These calculated values have been blurred a little, so none is exact

[approximate HSE06] β-Ga2O3, N substituting for O paired with substitutional Zn on the Ga sublattice (remark: N_O–Zn_Ga(+1) is lower with its parts further apart; N_O–Zn_Ga(+1) has rearranged away from the named sites; the host may rearrange around N_O–Zn_Ga(+1)): ε(+2/+1) above the valence band maximum = 2.2 eV
[approximate HSE06] zinc-blende InP (F-43m), missing In atom (remark: v_In can rearrange into a lower defect): -1/-2 level relative to the VBM = 1.08 eV
[approximate HSE06] molybdenite (MoS2) (P63/mmc), C on S's site next to N on S's site (remark: C_S–N_S(-3) has its parts in two layers; at or just beyond a band edge in HSE06): -1/-3 thermodynamic level (from VBM) = 1.1 eV
[approximate HSE06] cassiterite (SnO2), N occupying one O site with F on the O sublattice as its nearest neighbour (remark: F_O–N_O(+5) may not be converged; the host may rearrange around F_O–N_O(+5)): +5/+1 ionization level above the VBM = 0.72 eV
[approximate HSE06] HfSiO4 (I41/amd), nearest-neighbour configuration of Si occupying one Hf site and Al at a site normally held by Si (remark: Al_Si–Si_Hf(+1) can rearrange into a lower defect; Al_Si–Si_Hf can rearrange into a lower defect; the host may rearrange around Al_Si–Si_Hf(+1); the host may rearrange around Al_Si–Si_Hf(+2)): +2/+1 level, VBM-referenced = 0.07 eV
[approximate HSE06] wurtzite AlN, C_N substitutional defect paired with O on the N sublattice at nearest-neighbour distance: ε(0/-2) above the valence band maximum = 5.49 eV
[approximate HSE06] HfZrO4 (Pc), nearest-neighbour pair of Ga substituting for Hf and a vacancy on the O sublattice, an ordered alloy: transition level above valence band (+1/-1) = 3.44 eV
[approximate HSE06] diamond cubic Si (Fd-3m), Te_Si-C_i complex (remark: the host may rearrange around Te_Si–C_i(+1); the host may rearrange around Te_Si–C_i(0)): transition level above valence band (+1/0) = 0.24 eV
[approximate HSE06] monoclinic HfO2, single S atom replacing O next to interstitial N (remark: S_O–N_i(+8) may not be converged; S_O–N_i(+6) may not be converged; S_O–N_i can rearrange into a lower defect; a level of S_O–N_i may be missing): ε(+8/+6) referenced to the valence band edge = 0.34 eV
[approximate HSE06] diamond, As on C's site: +1/0 level relative to the VBM = 5.6 eV
[approximate HSE06] 4H-SiC (P63mc), Sc_Si-V_C pair: 0/-1 ionization level above the VBM = 1.56 eV
[approximate HSE06] β-Si3N4 (P63/m), Hf on Si's site next to Hf on Si's site: thermodynamic 0/-1 level above the valence band = 4.9 eV